* Te2SnSe3 (P-3m1): ML-DFT-r2SCAN bulk modulus 23 GPa
* Hf₂CuSiTe₂ (P4̄m2, no. 115): ML-r2SCAN+rVV10 plasma frequency 3.7 eV
* Mo₂N (101) on top of GdNbO₄ (010): ML-r2SCAN+rVV10 with HSE06 band edges (remark: this method failed a lab check; 4f levels left out) electron barrier 0.8 eV
* Sr₆ZrO₈ (Fm3̄m, no. 225): ML-DFT-r2SCAN electronic permittivity by r2SCAN 3.4
* DyNiIn₅ (P4/mmm, no. 123): ML-DFT-r2SCAN bulk modulus 73 GPa
* amorphous Al40Si40Y20 oxide: an ML model of a learned potential density 3.1 g/cm³
* Zr₂N₂Te (P3̄m1, no. 164): ML-r2SCAN+rVV10 energy of formation -1.7 eV per atom
* amorphous Sn68Si24Ga8 oxide: ML-r2SCAN+rVV10 (remark: a learned potential made the glass) formation energy -2.0 eV/atom
* amorphous Al37Ta36Nb27 oxide: ML-r2SCAN with HSE06's shift (remark: a learned potential made the glass; this method failed a lab check) predicted Tauc gap 4.5 eV
* non-crystalline Al₂₁.₃Hf₁₂.₂La₅.₉O₅₁.₅N₉.₁: ML-r2SCAN+rVV10 (remark: a learned potential made the glass) density 6.0 g/cm³
* ScRu₄Ag (F4̄3m, no. 216): ML-r2SCAN, quasi-harmonic to first order mean linear thermal expansion at 300 K by r2SCAN 9 10⁻⁶/K
* ZrTi₂As₂Se₁₀ (P2₁/m, no. 11): ML-r2SCAN+rVV10 (remark: without LO-TO splitting) top optical phonon 321 cm⁻¹